| compound | space group | method | elastic shear modulus [GPa] |
|---|---|---|---|
| Cu4Ge4Na2Tm | Immm, orthorhombic | ML-PBEsol | 43.8 |
| Ca4Sr3 | I4/mmm, tetragonal | ML-r2SCAN | 7.6 |
| Os3Ta2ZnZr2 | R-3m, rhombohedral | ML-r2SCAN | 79 |
| Ir4KSi4 | P4/mmm, tetragonal | ML-r2SCAN | 46.7 |
| Rb2HgSnTe2S2 | Fdd2 | ML-r2SCAN | 7.9 |
| Bi3Br2Cu2 | R-3m, rhombohedral | ML-r²SCAN+rVV10 | 8.2 |
| BaLaMg2 | P4/mmm, tetragonal | ML-r2SCAN | 14.6 |
| Al12GeO24RuY2 | R-3, rhombohedral | ML-r2SCAN | 121 |